Ni8InRh15O32 (space group Cm) | ML-r²SCAN+U | heat of formation -1.0 eV/atom